Machine-learning estimates, not calculations

monoclinic HfO2 [P21/c], Mg substituting for Hf beside Br on the O site by ML-HSE06 (remark: shallow levels aren't counted) -> transition level above valence band (+3/+1) 0.72 eV
3C-SiC [F-43m], complex of a Sb substitutional on C and a vanadium substitutional on C by ML-predicted HSE06 hybrid DFT (remark: shallow levels aren't counted) -> ε(2+/+) − Ev 1.49 eV